formula & space group & theory & result \\
\hline
Rb2Sn2Ge2O7 & P-3m1 & ML-r²SCAN+U & mh* 2.3 m₀ \\
K3InCrSbO6 & P-1 & ML-r²SCAN+U & mh* 6 m₀ \\
trigonal Cd4Nb2O9 & P-3c1 & ML-r2SCAN meta-GGA & mh* 2.0 m₀ \\
Ca4BeO5 & C2 & ML-r²SCAN+rVV10, averaged at 300 K & average hole effective mass 2.3 m₀ \\
monoclinic C12H10CoN2O6 & C2/c & ML-r²SCAN+rVV10 & mh* 19 m₀ \\
Tl3Co3MnO8 & R-3m & ML-r²SCAN+U & mh* 1.1 m₀ \\
monoclinic ordered K0.5Li0.5PrMo2O8 & C2/c & ML-r2SCAN meta-GGA & mh* 6 m₀ \\
triclinic Ca12EuAl3N11Cl2 & P-1 & ML-r2SCAN meta-GGA & mh* 32 m₀ \\
monoclinic SiBr2F10 & P21/c & ML-r²SCAN+rVV10 & mh* 18 m₀ \\
rhombohedral HoInSe3 & R3m & ML-HSE06 with spin-orbit coupling where it matters, averaged at 300 K, over all directions & average hole effective mass (HSE06) 0.7 m₀ \\
Lu2MnO2Se2 & P-4m2 & ML-r2SCAN meta-GGA & mh* 1.1 m₀ \\
trigonal LiIrSe2 & P-3m1 & ML-r²SCAN+rVV10 & mh* 1.0 m₀ \\